Learned estimates of DFT results for possibly hypothetical materials:

Ca5Cu2Si2 (space group Cmce) | ML-r²SCAN | ħω of the lowest plasmon: 12 eV
hexagonal MnCo₃B₂ (space group P6/mmm) | ML-r²SCAN | ħω of the lowest plasmon: 18 eV
hexagonal Ta₄NZnC₂ (space group P6̄m2) | ML-r²SCAN | ħω of the lowest plasmon: 21 eV
SrCaPd2Ga2 (space group P-3m1) | ML-r²SCAN | ħω of the lowest plasmon: 9 eV